Fe₂HfS₄ (P-42m) | ML-DFT-r2SCAN | magnetisation 0.002 T
RbTaPb3WS3O15 (P-1) | ML-DFT-HSE06 | birefringence 0.072
Sc₃Ag₂Al (Cmmm) | ML-DFT-r2SCAN | interband ε2 (0.5 eV) 46
Y₅TiAl₆ (Immm) | ML-DFT-r2SCAN | reflectance (550 nm) 59.5 %
ZnGeP₂ (I-42d), P vacancy (VP) | ML-DFT-HSE06 (remark: further charges may be stable) | transition level below conduction band (0/-1) 1.02 eV
RbCdTlCl₆ (P312) | ML-r2SCAN+rVV10 shifted to the HSE06 gap | refractive index at 589 nm (across c) 1.80
Ba₆Al₄Ga₂Ir₃ (I4/mmm) | ML-DFT-r2SCAN | density 5.87 g/cm³
Zr5VSn2 (P-4m2) | ML-DFT-r2SCAN | log moment slope with log volume 1.41
CuCo2 (Fd-3m) | ML-DFT-r2SCAN | longitudinal sound speed 5.67 km/s
RhAl₈ (I4/mmm) | ML-DFT-r2SCAN | interband ε2 (1.5 eV) 38.0
P₄O₉ (Pnma), (111) face | ML-DFT-r2SCAN | predicted gap at face 3.76 eV
RaSn₁₀O₂₀ (P-1), (01-1) face | ML-r2SCAN+U | tensile surface stress averaged over directions 0.84 N/m
AgScS₂ (C2/m), at a temperature of 300 K | ML-DFT-r2SCAN | lattice thermal diffusivity 0.86 mm²/s
Sc₅Ta₃₅Mn₃₂Ru₈ (Amm2) | ML-DFT-r2SCAN | log moment slope with log volume 2.56
C₄H₁₀MgCl₄F₆N₂ (P2₁/c) | ML-r2SCAN+rVV10 | hole density of states mass 10.0 m_e
K2Ir(OLi)6 (P-1) | ML-r2SCAN+rVV10 | cohesive energy 4.18 eV/atom
Ba₃Ce₂UN₆ (C2/m) | ML-DFT-r2SCAN (remark: probably metallic, and in good metals electrons carry most of the heat) | minimum lattice thermal conductivity 0.814 W/(m K)
Ba5Sr7CdPPt5 (P4/mmm) | ML-DFT-r2SCAN | resistivity times mean free path 46.7 ×10⁻¹⁶ Ω m²
Mn3CoPt2Rh13 (P4/mmm) | ML-DFT-r2SCAN | interband ε2 (2 eV) 29.2
Ti₂Pd₂GeSb (I-42d) | ML-DFT-r2SCAN | interband ε2 (5 eV) 9.1
Nb₃Ir/CdS(0001) interface | ML-r2SCAN with HSE06 band edges (remark: this method failed a lab check) | hole barrier 2.35 eV
Ba₄AgAu₃ (Pm) | ML-DFT-r2SCAN | elastic constant (C33) 46 GPa
FrNaF₆ (R-3m) | ML-DFT-r2SCAN | hole mass (in the ab plane) 9.3 m_e
MnO(PO₄) (Pnma) | ML-r2SCAN+U and HSE06 | highest polar longitudinal frequency 1232 cm-1
BaY₂MnS₅ (I4/mcm) | ML-DFT-r2SCAN | Debye temperature 335 K
Al12Pd3Ru10Rh5 (P4/mmm) | ML-DFT-r2SCAN | states at Fermi level 0.531 per eV per atom
Nb₃Mo₄Cr (P4/mmm) | ML-DFT-r2SCAN | interband ε2 (0.5 eV) 63
V4IrRh3 (C2/m) | ML-DFT-r2SCAN | largest spin moment within a sphere 0.83 μB
Ti2PdIr5 (Pbam) | ML-DFT-r2SCAN | reflectance (633 nm) 59.5 %
AlCoF₆ (R-3), at a temperature of 300 K | ML-r2SCAN+U | frequency below which heat is carried (90%) 258 cm-1
Mn4Pd15Fe (P4/mmm) | ML-DFT-r2SCAN | spin polarisation of current 36 %
ZnSi2 (P2) | ML-DFT-r2SCAN | largest shear thickness coupling k2 0.3 %